Approximate values from a learned model for known or invented materials (not simulated directly)

Q: What does ML-r2SCAN give for the v_{Ir}⁰ defect in hexagonal IrRhIn (space group P-62m)?
A: The total magnetic moment change ΔM upon vacancy formation is 0.003 μ_B.